Estimates, from a fitted model

Columns: ML-estimated band gap [eV]; ML-estimated static dielectric constant; ML-estimated highest phonon frequency [wavenumbers]
Co3Se3.96S0.04 0.30, 17.5, 287
As3.61Br2.39Hg4In 1.57, 19.5, 251
Hg3PRu2Se4Br7 1.84, 10.3, 449
Ba5Cd(In2Se5)3 2.17, 13.3, 248
CaNbN0.8S0.2O2 2.17, 35.7, 866
Sr3Tb2Se7 1.88, 14.7, 210
TlDyO2 2.63, 26.7, 472
Sn0.41IrSe1.59 (space group Pa-3, No. 205) 0.82, 20.4, 252
Cd3(SbS4)2 2.07, 18.0, 378
Cs2Si0.98In0.02I5.97 1.88, 6.7, 322
AlC3SeNCl5O (space group P21/c, No. 14) 3.82, 3.81, 1786
CuHgSbS3 1.34, 25.5, 336
NaFeI4 2.63, 6.7, 211
Na1.6Ag0.4SrSiS4 3.49, 10.2, 556
MgHg2SO6 3.70, 9.8, 1168
AlP0.9Bi0.1 1.76, 10.7, 458